1. Ti3ZnN (Cmcm): ML-GGA-PBEsol phonon-limited resistivity at 300 K 43.8 μΩ cm
2. orthorhombic Ag2F2O6Se2Zr (#64), Zr-site Mn: ML-HSE (remark: further charges may be stable) transition level above valence band (0/-1) 0.79 eV
3. amorphous Si46N41H13 at 2.130 g/cm³: ML-r²SCAN (remark: a learned potential made the glass) static dielectric constant 7.6
4. Ag (111)/LiF (001) stack: ML-r2SCAN+rVV10 with HSE06 band edges electron barrier 6.25 eV
5. I4/mmm Ca4Bi2O(001) on Fm-3m Rb2Te(111): ML-r2SCAN+rVV10 with HSE06 band edges valence offset (film less substrate) 1.89 eV
6. a-(Ti0.68Ge0.32)O2: ML-r²SCAN (remark: a learned potential made the glass) static dielectric constant 18.0
7. trigonal BaMgNa2O8P2 (#147), (11-20) surface, from the bulk band edges: ML-HSE ionization energy 7.91 eV
8. Cmcm Ta3N5(110) on F-43m SiGe(110): ML-r2SCAN+rVV10 with HSE06 band edges valence offset (film less substrate) -1.89 eV
9. P42/nmc HfO2(001) on I4/mmm Sr4P2O(001): ML-r2SCAN+rVV10 with HSE06 band edges valence offset (film less substrate) -3.78 eV
10. C49-TiSi2/InGaAs2 (001) contact: ML-r²SCAN interface energy 0.66 J/m²
11. amorphous aluminum-antimony-boron (32 at.% Al, 24 at.% Sb and 44 at.% B): ML-r2SCAN+rVV10 (remark: a learned potential made the glass) Young's modulus 89 GPa
12. cubic MnO8Sr6 (#225), (100) surface: ML-r²SCAN surface energy 0.58 J/m²
13. orthorhombic Al3Hf3Mn26N22 (#47): ML-GGA-PBEsol formation energy -0.61 eV per atom
14. triclinic Cl4NaY (#2): ML-r2SCAN+rVV10 predicted band gap 4.96 eV
15. orthorhombic Al3Hg3La2S12Sc (#62): ML-r²SCAN hole mass 1.93 m_e
16. ZrMoRuO7 (P-1), at 300 K: ML-r²SCAN isotopically pure lattice thermal conductivity 4.8 W/(m K)
17. LaScO3/Ba0.5Pb0.5HfO3 interface, (001) orientation, at the in-plane lattice constant of PbHfO3: an ML model of a dielectric-dependent hybrid+SOC (remark: this method failed a lab check) hole barrier from the first layer into the second -0.46 eV
18. TiSi2 (111) [Fddd] on top of monoclinic MoO2 (010): ML-r2SCAN+rVV10 (remark: this method failed a lab check) work of separation 1.78 J/m²
19. Ta on GaN(10-10): ML-r2SCAN with HSE06 band edges (remark: this method failed a lab check) electron barrier 0.62 eV
20. rhombohedral O6PoSn2Ti (#160): ML-HSE (remark: without LO-TO splitting) highest zone-center phonon 758 cm⁻¹
21. NiTe2/single-layer InSe contact: ML-r2SCAN+rVV10 with HSE06 band edges (remark: this method failed a lab check) electron barrier 0.55 eV
22. Cs2Te3 (Cmc21): ML-r2SCAN+rVV10 mean linear thermal expansion at 300 K 26.3 ppm/K
23. hexagonal Fe2MoTh (#187), (10-11) surface: ML-r²SCAN work function 3.38 eV
24. KTa0.5Sb0.5O3/KTa0.5Nb0.5O3 on LaInO3(001): an ML model of a dielectric-dependent hybrid+SOC (remark: this method failed a lab check) electron barrier from the first layer into the second -0.97 eV